Bi4GeTe7 (P-3m1, #164) by ML-r2SCAN+rVV10 and r2SCAN => hole polaron mass 0.199 m_e
RbBS3 (P21/c) by ML-DFT-r2SCAN => hole polaron mass 4.9 m_e
Tl2ZnSiTe2Se2 (P-1, #2) by ML-DFT-r2SCAN => hole polaron mass 0.84 m_e
ZnBe2S3 (Cc, #9) by ML-r2SCAN+rVV10 and r2SCAN => hole polaron mass 0.82 m_e
PdAlCr4S8 (I-4m2, #119) by ML-r2SCAN+rVV10 and r2SCAN => hole polaron mass 1.93 m_e
Ca2InGaSe4 (Pbcn) by ML-DFT-r2SCAN => hole polaron mass 0.83 m_e
Se16O31 (P1, #1) by ML-DFT-r2SCAN => hole polaron mass 12.0 m_e
NbVSeO7 (Cc) by ML-DFT-r2SCAN => hole polaron mass 8.4 m_e